compound; theory; remark; W_sep [J m⁻²]
2L-TaFeTe₄; ML-r2SCAN+rVV10; this method failed a lab check; 0.360
2L-RaPbF₄; ML-r2SCAN+rVV10; this method failed a lab check; 0.363
2L-AgCSO₃F₃; ML-r2SCAN+rVV10; this method failed a lab check; 0.147
2L-SbS₂; ML-r2SCAN+rVV10; this method failed a lab check; 0.318
BL TaSe₂ (SG #160); ML-r2SCAN+rVV10; this method failed a lab check; 0.359
2L-AuCl₃; ML-r2SCAN+rVV10; this method failed a lab check; 0.211
2L-PuTe₂; ML-r2SCAN+rVV10; this method failed a lab check; 0.377
bilayer MgBi2S4; ML-r2SCAN+rVV10; this method failed a lab check; 0.305